compound, space group, functional, remark, estimated Eg [eV]
Sc2Hf5Mn, Amm2, ML-r²SCAN, -, 0.0
TbCuS2, P2_1/c, ML-TASK, 4f levels left out, 2.1
Pt5GeSb, P4/mmm, ML-r²SCAN, -, 0.0
TiGe11N16, Pm, ML-r2SCANh, -, 3.5
MoZrAg6, Pmm2, ML-r²SCAN, -, 0.0
TiNb6Mo3, P2_1/m, ML-r²SCAN, -, 0.0
PtInSe2, Cc, ML-r²SCAN, -, 0.0
Lu2Fe3Ge, R-3m, ML-GGA-PBEsol, -, 0.0